Predictions of a model fitted to DFT (not first-principles results)

[ML-DFT (r2SCAN)] Ni₁₄Co₇Fe₃ in I4/mmm, no. 139 (remark: probably metallic, and in good metals electrons carry most of the heat): minimum lattice thermal conductivity = 1.48 W/(m K)
[ML-DFT (r2SCAN)] CuPd₂Ba in R-3m, no. 166 (remark: probably metallic, and in good metals electrons carry most of the heat): minimum lattice thermal conductivity = 0.517 W/(m K)
[ML-DFT (r2SCAN)] Zn₂Sr₂Ba in P4/mbm, no. 127 (remark: probably metallic, and in good metals electrons carry most of the heat): minimum lattice thermal conductivity = 0.304 W/(m K)
[ML-r2SCAN+rVV10] InMgCl₃ in P6₃/mmc, no. 194: minimum lattice thermal conductivity = 0.452 W/(m K)
[ML-DFT (r2SCAN)] Sc₃Ca₅ in I4/mcm, no. 140 (remark: probably metallic, and in good metals electrons carry most of the heat): minimum lattice thermal conductivity = 0.516 W/(m K)
[ML-DFT (r2SCAN)] Zn₂SrBaAsPF₂ in Cm, no. 8: minimum lattice thermal conductivity = 0.708 W/(m K)
[ML-DFT (r2SCAN)] ordered Hf₀.₅Zr₀.₅Cu₇ in P-42m, no. 111 (remark: probably metallic, and in good metals electrons carry most of the heat): minimum lattice thermal conductivity = 0.92 W/(m K)
[ML-DFT (r2SCAN)] Nb₂V₃BMo₆W in P3m1, no. 156 (remark: probably metallic, and in good metals electrons carry most of the heat): minimum lattice thermal conductivity = 1.18 W/(m K)
[ML-DFT (r2SCAN)] RhPtZr₆ in I4/mmm, no. 139 (remark: probably metallic, and in good metals electrons carry most of the heat): minimum lattice thermal conductivity = 0.714 W/(m K)
[ML-DFT (r2SCAN)] Mg₃Ho₂S₂O₈ in Pmc2₁, no. 26: minimum lattice thermal conductivity = 1.36 W/(m K)
[ML-DFT (r2SCAN)] GaAl₆Ca₂ in P-3m1, no. 164 (remark: probably metallic, and in good metals electrons carry most of the heat): minimum lattice thermal conductivity = 0.97 W/(m K)
[ML-r2SCAN+rVV10] Rh₄AgTe₈ in F-43m, no. 216 (remark: probably metallic, and in good metals electrons carry most of the heat): minimum lattice thermal conductivity = 0.364 W/(m K)
[ML-r2SCAN+rVV10] Sn₂RhSr₆ in P-62m, no. 189 (remark: probably metallic, and in good metals electrons carry most of the heat): minimum lattice thermal conductivity = 0.361 W/(m K)
[ML-DFT (r2SCAN)] AgLaSi₂ in Cmcm, no. 63 (remark: probably metallic, and in good metals electrons carry most of the heat): minimum lattice thermal conductivity = 0.830 W/(m K)
[ML-DFT (r2SCAN)] Pd₆LuNaO₈ in Pm-3, no. 200 (remark: probably metallic, and in good metals electrons carry most of the heat): minimum lattice thermal conductivity = 1.11 W/(m K)
[ML-DFT (r2SCAN)] SnZr₄C₂Sb in P-6m2, no. 187 (remark: probably metallic, and in good metals electrons carry most of the heat): minimum lattice thermal conductivity = 0.97 W/(m K)
[ML-DFT (r2SCAN)] ZnSn₆Ge in P-6m2, no. 187 (remark: probably metallic, and in good metals electrons carry most of the heat): minimum lattice thermal conductivity = 0.396 W/(m K)
[ML-r2SCAN+U] CdCa₂F₈ in C2/m, no. 12: minimum lattice thermal conductivity = 1.00 W/(m K)
[ML-DFT (r2SCAN)] Mn2PdPt3 in Pmc21 (remark: probably metallic, and in good metals electrons carry most of the heat): minimum lattice thermal conductivity = 0.820 W/(m K)
[ML-DFT (r2SCAN)] SrNiCuGa in R3m (remark: probably metallic, and in good metals electrons carry most of the heat): minimum lattice thermal conductivity = 0.663 W/(m K)
[ML-DFT (r2SCAN)] YNi4Cu in P-6m2 (remark: probably metallic, and in good metals electrons carry most of the heat): minimum lattice thermal conductivity = 1.15 W/(m K)
[ML-DFT (r2SCAN)] RuLaGe in P2₁/c, no. 14 (remark: probably metallic, and in good metals electrons carry most of the heat): minimum lattice thermal conductivity = 0.573 W/(m K)
[ML-DFT (r2SCAN)] Ru₈Ga₁₇Mn₅Y₂ in Pmma, no. 51 (remark: probably metallic, and in good metals electrons carry most of the heat): minimum lattice thermal conductivity = 1.00 W/(m K)
[ML-DFT (r2SCAN)] Co₅MnSn₂B₂ in P4/mbm, no. 127 (remark: probably metallic, and in good metals electrons carry most of the heat): minimum lattice thermal conductivity = 1.35 W/(m K)